Values estimated by a neural network for possibly hypothetical materials (not calculations)

LuTa3O9 [P21/m], (10-1) surface
functional: ML-r2SCAN
valence band maximum below the vacuum level: 6.7 eV

ZnAlSbTe [R3m]
functional: ML-r²SCAN+rVV10
average linear thermal expansion coefficient at 300 K: 6 ppm/K

amorphous Ti54Ba46 oxide
functional: ML-r²SCAN with HSE06's shift
remark: a learned potential made the glass; this method failed a lab check
predicted Tauc-plot optical bandgap: 4.7 eV

O in Au at 400 K
functional: ML-r2SCAN
grain-boundary segregation free energy ΔG_seg: -0.4 eV

KB4C2N3 [Cmcm]
functional: ML-r2SCAN
remark: without LO-TO splitting
highest phonon wavenumber at q = 0 (without LO–TO splitting): 1532 cm^-1

CsGaGe4S10 [I-4]
functional: ML-r²SCAN+rVV10
bulk modulus B_0: 15 GPa

BaN2SnBi [P21/m], (010) surface
functional: ML-r2SCAN
work function Φ: 3.3 eV

BaTlAgSe3 [Cmcm]
functional: ML-DD-RSH-CAM with spin-orbit coupling
predicted electronic band gap: 0.8 eV

Pnma IrSi(011) deposited on Pm-3m KNbO3(110)
functional: ML-r²SCAN+rVV10
remark: this method failed a lab check
work of separation (WoS): 1.4 J/m²

TiAlCoH2O5 [Cc]
functional: ML-r²SCAN+U+rVV10
remark: without LO-TO splitting
highest phonon wavenumber at q = 0 (without LO–TO splitting): 3076 cm^-1

MgNi6In8 [R-3], (11-20) surface
functional: ML-r2SCAN
work function Φ: 4.3 eV

Ca2PdAu [P4/mmm], (1 0 1) facet
functional: ML-r2SCAN
E_surf: 0.8 J/m²

Pm-3m YPt3(100) deposited on R-3m LiCoO2(10-14), lattice match 2
functional: ML-r²SCAN+rVV10
remark: this method failed a lab check
work of separation (WoS): 2.2 J/m²

Fm-3m Rb2PbCl6(111)/Pbcm TlF(001)
functional: ML-r²SCAN+rVV10 with HSE06 band edges
hole barrier from Rb2PbCl6 into TlF: -1.3 eV

non-crystalline (SiO2)0.592(Y2O3)0.232(Al2O3)0.176
functional: ML-r²SCAN with HSE06's shift
remark: a learned potential made the glass; this method failed a lab check
predicted Tauc-plot optical bandgap: 6.3 eV

ScBiTe3 [Pnma]
functional: ML-r2SCAN
predicted electronic band gap: 1.1 eV